Machine-learning estimates for real and hypothetical materials:

1. CaTiIr (P312, no. 149): ML-r2SCAN+rVV10 predicted E_g 0.00 eV
2. InxAl1−xAs (x = 0.8125)/InxAl1−xAs (x = 0.4375), (001) orientation, at the in-plane lattice constant of In0.25Al0.75As: ML-HSE06+SOC (remark: this method failed a lab check) barrier height for electrons going from In0.8125Al0.1875As to In0.4375Al0.5625As 0.54 eV
3. a-SiO2/(Yb,Nd)O_x/a-HfO2 (Yb:Nd = 75:25 in the interlayer): ML-DFT (r2SCAN) (remark: a learned potential made the glass; this method failed a lab check; the HfO2 is largely crystalline) ΔV_T -0.349 V
4. P63/mmc MoTe2(0001) on Fm-3m YAs(100): ML-r2SCAN+rVV10 with HSE06 band edges barrier height for holes going from MoTe2 to YAs -0.70 eV
5. tin (Sn) (I4_1/amd, no. 141), dilute-limit Sb incorporation: ML-DFT (r2SCAN) solution energy relative to the elemental solute 0.15 eV
6. Si0.09375Ge0.90625/Si0.75Ge0.21875Sn0.03125 on Si(001): ML-HSE06+SOC (remark: this method failed a lab check) barrier height for holes going from Si0.09375Ge0.90625 to Si0.75Ge0.21875Sn0.03125 0.60 eV
7. AgAlCr4Se8 (F-43m), temperature: 300: ML-DFT (r2SCAN) isotopically pure average lattice thermal conductivity at 300 K (r2SCAN, BTE) 6.2 W/m-K
8. MgZnNiTi3O9 (P3): ML-r2SCAN+U B_0 186 GPa
9. PbTixGe1−xO3 (x = 0.25)/PbGeO3, (001) orientation, at the in-plane lattice constant of NaNbO3: an ML model of a dielectric-dependent hybrid+SOC (remark: this method failed a lab check) barrier height for holes going from PbTi0.25Ge0.75O3 to PbGeO3 0.10 eV
10. CaCeP2 (R-3m, no. 166): ML-r2SCAN+rVV10 electron effective mass 22.7 m_e
11. (111)-oriented ScZn2Al surface (Amm2, no. 38): ML-RPBE nitrogen adsorption energy calculated with the RPBE functional -1.21 eV
12. ZnCoTeO6 (P-31c, no. 163), at 300 K: ML-r2SCAN+U κ_L (isotopically pure) 6.5 W/m-K
13. TaAlSn (F-43m), (100) surface: ML-DFT (r2SCAN) work function Φ 4.18 eV
14. In0.25Ga0.75As0.125Sb0.875/In0.5Ga0.5As0.8125P0.1875 on InP(001): ML-HSE06+SOC (remark: this method failed a lab check) barrier height for electrons going from In0.25Ga0.75As0.125Sb0.875 to In0.5Ga0.5As0.8125P0.1875 -0.52 eV
15. LiTl(110) [Pm-3m] on top of ZrSe3(001) [P2_1/m]: ML-r2SCAN+rVV10 (remark: this method failed a lab check) interfacial work of separation 0.93 J/m²
16. TiN(001) on MoO2(100) (tugarinovite structure): ML-r2SCAN+rVV10 (remark: this method failed a lab check) interfacial work of separation 1.55 J/m²
17. Ca5Ga6O14 (Cmc2_1, no. 36), fluorine atom occupying an oxygen lattice site: ML-r2SCAN with HSE06 band edges (remark: further charges may be stable) (0/+1) defect level above the top of the valence band 4.30 eV
18. amorphous Zr0.8B0.2O1.63N0.18/GaN stack: ML-r2SCAN with hybrid band edges (remark: a learned potential made the glass; this method failed a lab check) electron barrier height 1.37 eV
19. Mn3Pd3Pt2Au4 (Fd-3m, no. 227): ML-DFT (r2SCAN) B_0 163 GPa
20. glassy Sn-Al-O-N (cation ratio Sn:Al = 86:14, N/(N+O) = 0.18): ML-r2SCAN+rVV10 (remark: a learned potential made the glass) material density 6.22 g/cm³
21. Hf7SnO2 (Imm2, no. 44): ML-DFT (r2SCAN) average linear thermal expansion coefficient at 300 K 7.5 10⁻⁶/K
22. (10-10)-oriented CaTaB4 surface (P6/mmm, no. 191): ML-DFT (r2SCAN) surface formation energy 2.33 J/m²
23. CaNi4Si2 (I4/mcm, no. 140): ML-DFT (r2SCAN) ΔH_f -0.54 eV/atom
24. (100)-oriented La3ZnN surface (Pnma, no. 62): ML-DFT (r2SCAN) work function Φ 2.31 eV